# Surrogate-model predictions for known or invented materials

Compound & Symmetry & System & Functional & Remark & Result \\
\hline
tetragonal Hf$_2$TiP$_2$ (hafnium titanium phosphide) & P4/mbm & (201) slab & ML-r2SCAN+rVV10 & - & electron work function 3.96 eV \\
I4/mmm Sr$_2$ZnN$_2$ (001) contacted by P6$_3$/mmc rhenium (0001) & - & - & ML-r2SCAN+rVV10 with HSE06 band edges & this method failed a lab check & n-SBH 0.80 eV \\
tetragonal intermetallic La$_4$Ag$_3$Mo & P4/mmm & - & ML-r2SCAN & - & enthalpy of formation -0.09 eV atom⁻¹ \\
non-crystalline Al$_2$O$_3$/TiO$_2$-doped SiO$_2$ (10.5 mol% Al$_2$O$_3$ and 6.6 mol% TiO$_2$) & - & - & ML-HSE06 & a learned potential made the glass & estimated band gap E$_g$ including band-tail states 4.82 eV \\
tetragonal Er$_4$Zr$_{11}$Nb$_2$Ga$_2$C$_6$ & I4/mmm & (001) slab & ML-r2SCAN & - & electron work function 3.15 eV \\
orthorhombic Mo$_4$CH$_2$ & Pbam & C vacancy hopping, path: the easiest & ML-r2SCAN on a learned potential's paths & - & activation energy for migration 2.59 eV \\
orthorhombic NaLiCrCuS$_3$ & Fddd & - & ML-r2SCAN & - & r2SCAN high-frequency relative permittivity 7.12 \\
Ca$_5$Si$_3$ deposited on AlGaN$_2$ (10$\bar{1}$0) & - & - & ML-r2SCAN with HSE06 band edges & this method failed a lab check & n-SBH 1.86 eV \\